Machine-learning estimates, not calculations

[estimated r2SCAN+rVV10] tetragonal zirconia-structured HfO2 (101)–Sr (001) interface (remark: this method failed a lab check: a work of adhesion's change between two substrates): work of separation = 0.9 J/m²
[estimated r2SCAN+rVV10] RhSi (001)–Ca (111) interface (remark: this method has passed no lab check, and failed one on pairs that react): work of separation = 2.6 J/m²